Estimated by a model fitted to DFT

formula, system, method, remark, trap level E_t − E_v (-2/-1) [eV]
m-hafnium dioxide, vanadium interstitial paired with an Al atom occupying a Hf lattice site, estimated HSE06, shallow levels aren't counted, 5.25